Formula; Symmetry; System; Method; Remark; Result
CuNi2Te3; P21/m; -; ML-r2SCAN+rVV10; -; estimated bandgap energy 0.00 eV
NbCr2/Ge(111) stack; -; -; ML-r2SCAN with HSE06 band edges; this method failed a lab check; Schottky barrier to the conduction band 0.52 eV
Zr3Hf on a-ZrO2; -; -; ML-DFT (r2SCAN); "a learned potential made the glass; this method failed a lab check"; effective work function (EWF) 3.71 eV
(110) CuMgY2 surface; P4/mmm; -; ML-DFT (r2SCAN); -; surface formation energy 1.07 J m-2
K2Pt2Ge; C2/c; -; ML-DFT (r2SCAN); -; incompressibility 54 GPa
Ag2HfTeS2; Imm2; Te vacancy; ML-hybrid DFT (HSE06); further charges may be stable; (0/−) acceptor level above the valence band 1.26 eV
Ba2GaSi2N5; C2221; -; ML-hybrid DFT (HSE06); -; estimated bandgap energy 3.62 eV
F6PtZn; R-3; cobalt-on-zinc substitution; ML-r2SCAN with HSE06 band edges; further charges may be stable; (+/0) donor level above the valence band 1.25 eV
GaMg; I41/a; Ga–Mg antisite pair, charge: 0; ML-DFT (r2SCAN); -; formation energy of a close antisite pair 0.80 eV
I4/mmm SnF4(001) on P63/mmc YCuO2(11-20), fit 2; -; -; ML-r2SCAN+rVV10 with HSE06 band edges; -; valence band offset (SnF4 relative to YCuO2) -4.72 eV
Ta impurity in Ni at T = 400 K; -; -; ML-DFT (r2SCAN); -; grain boundary segregation free energy -0.52 eV
Er4NiRu3; Im-3m; -; ML-DFT (r2SCAN); -; formation energy from the elements -0.46 eV atom⁻¹
HfSe4Sn; P2/c; -; ML-HSE06+D3; -; formation energy from the elements -0.90 eV atom⁻¹
Ge/GaAs1−xSbx (x = 0.5625) interface (substrate: In0.25Ga0.75As(001)); -; -; ML-HSE06 + SOC; this method failed a lab check; valence band offset (Ge relative to GaAs0.4375Sb0.5625) 0.04 eV
AlPO4(10-10) deposited on Si(111), fit 4; -; -; ML-r2SCAN+rVV10 with HSE06 band edges; -; valence band offset (AlPO4 relative to Si) -5.49 eV
Hf0.78Lu0.15Al0.07OxNy glass (N/(N+O) = 0.5); -; -; ML-DFT (r2SCAN); a learned potential made the glass; static dielectric constant 22.9
Mn in W at 600 K; -; -; ML-DFT (r2SCAN); -; grain boundary segregation free energy -0.65 eV
P2Se7Si4; P1; -; ML-hybrid DFT (HSE06); -; estimated bandgap energy 2.05 eV
Cs8Sb4Sn; Fd-3m; -; ML-r2SCAN and r2SCAN+rVV10; -; ε(0) 10.0
(110) AuNiPdSn surface; F-43m; -; ML-DFT (PBEsol); -; WF 4.84 eV
Bi0.5Pb0.32Sc0.18O1.34 glass; -; -; ML-r2SCAN+rVV10; a learned potential made the glass; density 7.66 g cm⁻³
I4/mmm SrGa4(112) on P4mm BaTiO3(100); -; -; ML-r2SCAN+rVV10 with HSE06 band edges; this method failed a lab check; Schottky barrier to the conduction band 0.04 eV
Fe2Pt2Si; P-3m1; -; ML-DFT (r2SCAN); -; free-carrier plasma frequency 5.54 eV
AgHf on a-ZrO2; -; -; ML-DFT (r2SCAN); "a learned potential made the glass; this method failed a lab check"; effective work function (EWF) 3.72 eV
Hf3MoO12Pb4; I4mm; T/K = 300; ML-DFT (r2SCAN); -; lattice contribution to thermal conductivity in the isotopically pure limit 1.82 W/m·K
Ni2Ga3/H-terminated diamond(111) stack; -; -; ML-r2SCAN with HSE06 band edges; this method failed a lab check; Schottky barrier to the conduction band 4.82 eV
Al3La4Pd2; C2/m; -; ML-DFT (r2SCAN); -; free-carrier plasma frequency 2.54 eV
In3Sc; C2/m; -; ML-r2SCAN+rVV10, quasi-harmonic to first order; -; mean linear thermal expansion coefficient at 300 K from r2SCAN 16.8 ppm/K
amorphous Si46Mg31Sc23 oxynitride with 25% N; -; -; ML-DFT (r2SCAN); a learned potential made the glass; ΔE_f -2.60 eV atom⁻¹
beryllium silicon nitride; Pna21; native beryllium interstitial; ML-hybrid DFT (HSE06); further charges may be stable; (+/0) donor level above the valence band 4.67 eV
LaGeIO6; P312; -; ML-DFT (r2SCAN); -; optical permittivity ε_opt 4.15
C36H24N6O8S4Bi2; P-1; -; ML-hybrid DFT (HSE06); -; estimated bandgap energy 2.99 eV